formula; symmetry; theory; hole effective mass mh* [mₑ]
PtRaO₃; P6₃mc; ML-r2SCAN meta-GGA; 2.89